Learned estimates of DFT results for possibly hypothetical materials (not first-principles results):

Task: estimate the ML-r²SCAN result for Mo6Bi4Ga3Li3O30 (P-4) (temperature: 300 K).
Answer: percentage contribution of four-phonon processes to the scattering of heat-carrying phonons 14.6

Task: estimate the ML-r2SCAN+U result for magnesium cobalt vanadium oxide (Mg14CoVO16) (P3) (temperature: 300 K).
Answer: percentage contribution of four-phonon processes to the scattering of heat-carrying phonons 4.34

Task: estimate the ML-r2SCAN+U result for magnesium rhenium tin oxide (MgRe2SnO6) (R3) (temperature: 300 K).
Answer: percentage contribution of four-phonon processes to the scattering of heat-carrying phonons 4.58

Task: estimate the ML-r²SCAN result for Y3O3N (R-3) (at 300 K).
Answer: percentage contribution of four-phonon processes to the scattering of heat-carrying phonons 2.53

Q: What does ML-r²SCAN give for scandium indium tungsten nitride (Sc9In7WN18) (Pmc2_1) (temperature: 300 K)?
A: The percentage contribution of four-phonon processes to the scattering of heat-carrying phonons is 3.69.

Task: estimate the ML-r2SCAN+U result for Ni7FeSi4O16 (Cmmm) (at 300 K).
Answer: percentage contribution of four-phonon processes to the scattering of heat-carrying phonons 3.55

Task: estimate the ML-r²SCAN result for nickel ruthenium sulfide (NiRuS4) (Pnnm) (temperature: 300 K).
Answer: percentage contribution of four-phonon processes to the scattering of heat-carrying phonons 4.11

Task: estimate the ML-r²SCAN result for calcium niobium nitride (Ca2NbN3) (P-1) (temperature: 300 K).
Answer: percentage contribution of four-phonon processes to the scattering of heat-carrying phonons 6.6